Surrogate-model predictions for materials that may not exist (not simulated directly)

Formula, Symmetry, Case, Theory, Remark, Result
triclinic LaClO4, #2, -, ML-r2SCAN, without LO-TO splitting, highest-frequency Γ mode without LO–TO splitting 1011 cm⁻¹
Mg3Zn2As5P, P1, -, ML-r²SCAN+rVV10, -, estimated bandgap energy 1.18 eV
α-In2Se3 monolayer (octahedral In down)/NbN(100) interface, -, -, ML-r²SCAN+rVV10, -, unrelaxed work of separation W_sep 1.88 J/m^2
non-crystalline B0.53Al0.47O1.265N0.156, -, -, ML-r2SCAN, a learned potential made the glass, static relative permittivity ε_r 6.07
monoclinic RbPuF5, #15, -, ML-HSE06, -, estimated bandgap energy 3.80 eV
triclinic Zr6VO, #2, (100)-oriented surface, ML-r2SCAN, -, surface energy per unit area 1.77 J/m^2
F-43m CdS(110) on Pnnm RuP2(101), -, -, ML-r²SCAN+rVV10, this method failed a lab check, work per unit area to separate the interface into two free surfaces 1.16 J/m^2
"β-(Al0.375Ga0.625)2O3/β-(Al0.75In0.25)2O3, (001) orientation, at the in-plane lattice constant of β-Al1.25In0.25Ga0.5O3", -, -, an ML model of a dielectric-dependent hybrid+SOC, this method failed a lab check, conduction band offset (β-Al1.5In0.5O3 relative to β-Al0.75Ga1.25O3) 0.12 eV